Crystal, Theory, Remark, eWF [eV]
amorphous Al2O3 with an Au3Nb overlayer, ML-DFT (r2SCAN), a learned potential made the glass; this method failed a lab check, 4.7
amorphous HfO2 with a largely disordered Al3Cu overlayer, ML-DFT (r2SCAN), a learned potential made the glass; this method failed a lab check, 3.5
MoNi on amorphous HfSiO4, ML-DFT (r2SCAN), a learned potential made the glass; this method failed a lab check, 4.4
amorphous ZrO2 with a Sr3W overlayer, ML-DFT (r2SCAN), a learned potential made the glass; this method failed a lab check, 3.5
"amorphous ZrO2 with a crystalline NbMoN2 overlayer, interfacial oxygen 2 nm⁻²", ML-DFT (r2SCAN), a learned potential made the glass; this method failed a lab check, 4.3
amorphous HfSiO4 with an AgTa overlayer, ML-DFT (r2SCAN), a learned potential made the glass; this method failed a lab check, 4.0
Lu3Ni on amorphous Al2O3, ML-DFT (r2SCAN), a learned potential made the glass; this method failed a lab check, 3.4
AlY on amorphous HfSiO4, ML-DFT (r2SCAN), a learned potential made the glass; this method failed a lab check, 3.7